Surrogate-model predictions

At the ML-estimated hybrid DFT (HSE06) level, interstitial Ni neighboring In on the Hf site in monoclinic hafnium oxide (space group P2_1/c) (remark: shallow levels aren't counted) shows a (1+/2+) defect level above the top of the valence band of 1.36 eV. According to estimated hybrid DFT (HSE06), W on the B site neighboring Ge on the B site in h-boron nitride (space group P6_3/mmc) (remark: shallow levels aren't counted) has a (3+/4+) defect level above the top of the valence band of 0.01 eV. According to ML-predicted hybrid DFT (HSE06), interstitial vanadium neighboring a missing C atom in 4H-silicon carbide (remark: shallow levels aren't counted) has a (0/1+) defect level above the top of the valence band of 1.85 eV. According to surrogate hybrid DFT (HSE06), an O self-interstitial neighboring interstitial Be in m-zirconia (remark: shallow levels aren't counted) has a (2+/3+) defect level above the top of the valence band of 0.47 eV.